These notes report only estimates from a machine-learned model of what the named methods would give, not calculations or measurements. Some random noise has been added.

The estimated HSE06 data give the defect-pair binding energy (all species neutral, positive for attraction) for substitutional Pt with Zn on the Si sublattice as its nearest neighbour in silicon as about 0.72 eV.
The short answer is that the estimated HSE06 stepwise interstitial binding energy for the complex formed when one S atom in an interstitial position joins the vacancy-dopant cluster SiV in germanium (remark: all defects neutral) is about 3.9 eV.
Modelling the As_B substitutional defect with one Ni atom in place of a host B atom as its nearest neighbour in bulk hexagonal BN with estimated HSE06, one finds that the binding energy (energy released when two neutral defects form a neutral pair) is 1.6 eV.
In this work, the binding energy (drop in energy from two distant neutral defects to one neutral pair) for the Ba-on-Ge substitution as a nearest neighbour of Al at an interstitial site in SiGe, ordered as zinc blende (the real alloy is random) at the estimated HSE06 level is 3.2 eV.
Going by estimated HSE06, the pairing energy (isolated neutral defects minus neutral pair, positive if bound) for Ta at a site normally held by Ge adjacent to one Co atom in place of a host Ge atom in SiGe (F-43m) should be 2.25 eV.
In this work, the interfacial work of separation for the interface between TiN(001) and α-MoB-type WB(112) containing a sheet density of 2.6e14 Al atoms per cm² (remark: this method has passed no lab check, and failed one on pairs that react) at the estimated r2SCAN+rVV10 level is about 1.5 J/m².
Next is Cl on the O sublattice adjacent to one Ag atom in an interstitial position in GeO2 (P42/mnm) (remark: all defects neutral), where estimated HSE06 puts the defect-pair binding energy at -0.14 eV.
As for fluorite-type ThO2(111) covered first with 5.3 O atoms per square nanometre and then with NiAl(110) (remark: not checked against measurements), the relaxed separation work (lower of the values for leaving the impurity on the film or on the substrate) with estimated r2SCAN comes out at 1.0 J/m2.
The estimated r2SCAN segregation energy (best interface site versus semiconductor bulk, negative values favour pile-up) for an interstitial Mn atom at the Ca (fcc)/Si(001) interface (remark: an idealized interface) is -1.48 eV.
For Mo(110) in contact with thortveitite-type Y2Si2O7(110) across an interface containing 10.1 atoms of N per square nanometre (remark: not checked against measurements), estimated r2SCAN gives the relaxed work of separation as 1.1 J/m2.
Estimated HSE06 puts the binding energy (cost of moving the two defects far apart, all species neutral) for a defect pair in silicon with the Br-on-Si substitution next to a single N interstitial at 1.53 eV.
If you need the defect-defect binding energy for the Pd-on-Si substitution and Re at a site normally held by Si side by side in SiGe (F-43m) (remark: all defects neutral), estimated HSE06 gives about 0.6 eV.
For a single Cl interstitial added to the C3V complex in silicon, the interstitial binding energy (relative to the existing neutral cluster and a distant neutral interstitial, positive if bound) expected from estimated HSE06 is 4.64 eV.
Method: estimated r2SCAN+rVV10; property: impurity-modified work of separation; structure: the Ti(0001)-on-ScN(001) (rock salt structure) interface carrying an amount of H equivalent to 0.40 ML (remark: this method failed its lab check); value: 3.04 J/m2.
Estimated r2SCAN+rVV10 | a film of Cu(001) on Al-ended V2AlC(0001) (211 MAX structure) with 7.0 atoms/nm² of Cr at the interface (remark: this method has passed no lab check, and failed one on pairs that react) | relaxed separation work (lower of the values for leaving the impurity on the film or on the substrate) | about 2.9 J/m2
